Estimates, from a fitted model

Columns: ML-estimated Debye temperature [K]; ML-estimated maximum zone-centre phonon frequency [cm⁻¹]; ML-estimated compression modulus [gigapascals]; ML-estimated hardness [GPa]
I-43m As7Mo3, 392, 316, 152, 6.7
BaNi4Ge12, 322, 268, 97, 6.2
TlSnS<sub>2</sub>, 165, 285, 25.6, 0.60
Cmcm YSiCo<sub>2</sub>Os, 366, 390, 160, 9.3
Y0.8Nd0.2H1.9, 452, 1170, 79, 3.95
Y<sub>10</sub>Ga<sub>3</sub>Co, 273, 198, 54, 3.24
CaSbIr, 247, 229, 105, 4.96
CaTaF<sub>7</sub>, 295, 700, 35.5, 2.51
Fe<sub>2</sub>Rh<sub>15</sub>Se<sub>15</sub>, 281, 274, 134, 4.98
P6<sub>3</sub>/mmc NbSeO, 257, 588, 60, 5.5
LaTe0.12Pd3S3.88, 279, 358, 105, 3.45
Mn<sub>0.85</sub>Cd<sub>0.15</sub>Ni<sub>1.75</sub>Sb, 267, 242, 124, 3.75
CuZrAs<sub>2</sub>, 310, 238, 114, 3.82
Ti3CrS6, 432, 397, 84, 5.0
Pr3TiGe5, 298, 262, 83, 4.80
Sn<sub>4</sub>Cu<sub>2</sub>O, 208, 307, 72, 3.11
R-3m TlSmTe2, 155, 131, 31.5, 1.32
Cu0.4Zn0.6Ag, 252, 194, 101, 1.93
Ce<sub>2</sub>Si<sub>9</sub>Rh<sub>17</sub>, 368, 410, 199, 9.4
C<sub>6</sub>H<sub>5</sub>O<sub>8</sub>Tm, 328, 3281, 24.9, 2.28
Sr<sub>2</sub>CuH<sub>4</sub>, 373, 1212, 41.0, 3.19
CaOs<sub>2</sub>B<sub>2</sub>, 338, 738, 185, 10.5
Pm-3m NbO<sub>3</sub>, 498, 592, 150, 7.3
Pd<sub>0.966</sub>Ho<sub>0.034</sub>, 272, 223, 182, 0.94